Surrogate-model predictions

| crystal | method | work of separation W_sep [J m⁻²] |
|---|---|---|
| Nb₅Se₄ (110) (I4/m) on a Co₂MnGe (100) (Fm-3m) substrate | ML-r2SCAN+rVV10 | 2.35 |
| TaAs₂ (10-1) (C2/m) on a CoPt (101) (P4/mmm) substrate | ML-r2SCAN+rVV10 | 2.44 |